Estimates for ideal, clean interfaces

AgScSe2(10-12) [P-3m1] covered by ScSe(100) [Fm-3m]
functional: ML-estimated r2SCAN+rVV10
remark: this method failed a lab check: work of separation
work of separation: 0.86 J/m²

YSi(010) [Cmcm] covered by CrSb(10-10) [P63/mmc]
functional: ML-estimated r2SCAN+rVV10
work of separation: 1.48 J/m²

Ba2ZnAs2(110) [Ibam] covered by Hf3AlN(001) [Cmcm]
functional: ML-estimated r2SCAN+rVV10
remark: this method failed a lab check: work of separation
work of separation: 1.26 J/m²

Pm-3m BaMoO3(100) on R-3 La4Ti3O12(0001)
functional: ML-estimated r2SCAN+rVV10
remark: this method failed a lab check: work of separation
work of separation: 1.61 J/m²